Machine-learning estimates, not calculations

Formula; Space group; System; Functional; Remark; Result
GaN; -; Be_i-N_i associate; surrogate DFT-HSE06; shallow levels aren't counted; trap level E_t − E_v (+3/+2) 0.14 eV
HfO2; Pca21; vacancy of O next to interstitial Cr; ML-estimated DFT-HSE06; shallow levels aren't counted; trap level E_t − E_v (+4/+3) 2.59 eV